Throughout this document, values are a machine-learned model's estimates of what the named functional would produce, not calculations or measurements. Some random noise has been added.

Modelling the interface between Au(111) and rock salt-type KCl(001) containing 7.7 atoms of S per square nanometre (remark: this method failed a lab check: a work of adhesion's change between two substrates) with ML-estimated r2SCAN+rVV10, one finds that the relaxed separation work is 0.3 J/m2.
The relaxed work of separation that ML-estimated r2SCAN assigns to a film of Au(001) on ReB2(10-10) (rhenium diboride structure) with an amount of S equivalent to 0.88 ML at the interface (remark: not checked against measurements) is 0.3 J/m2.
What does ML-estimated r2SCAN give for the relaxed adhesion energy (work per area to split the interface, minimized over which surface keeps the impurity) of Bi(0001) deposited over 7.1 atoms of H per square nanometre on rutile-type SiO2(110) (remark: not checked against measurements)? 0.1 J/m2.
For reference, the ML-estimated r2SCAN relaxed film-substrate work of separation for an interface holding an amount of S equivalent to 1.22 ML between Ca(111) and B-ended W2B(001) (CuAl2 structure) (remark: not checked against measurements) is 0.7 J/m2.
The ML-estimated r2SCAN value of the relaxed separation work (lower of the values for leaving the impurity on the film or on the substrate) for the Sb(0001)/B-ended aluminium diboride-type HfB2(0001) interface after the addition of Zr at a dose of 8.8e14 cm^-2 (remark: not checked against measurements) is 2.51 J/m2.
The interfacial work of separation (both surfaces relaxed, impurity retained by the one that binds it more strongly) for Co(0001)/Ta-ended TaN(10-11) (tungsten carbide structure) with a sheet density of 3.8e14 F atoms per cm² between film and substrate (remark: this method has passed no lab check, and failed one on pairs that react), according to ML-estimated r2SCAN+rVV10, is 2.3 J/m2.
Within ML-estimated r2SCAN, the work of separation (relaxed, with the impurity staying on whichever surface gives the lower energy) for an overlayer of Ta(110) on BaO(110) (rock salt structure) with Mg at an areal density of 10.5 nm^-2 at the buried interface (remark: not checked against measurements) comes to 1.03 J/m².
Result for the Ir(111)/MoB2(10-14) (rhombohedral MoB2 structure) interface with 5.7 atoms of Cr per square nanometre (remark: this method has passed no lab check, and failed one on pairs that react), ML-estimated r2SCAN+rVV10 level, work of separation after relaxation: 4.4 J/m².
ML-estimated r2SCAN predicts the relaxed adhesion energy (work per area to split the interface, minimized over which surface keeps the impurity) for RuAl(110) on Al2O3(100) (β-gallia structure) with B at a coverage of 1/4 ML where the two meet (remark: not checked against measurements) to be 0.23 J/m2.
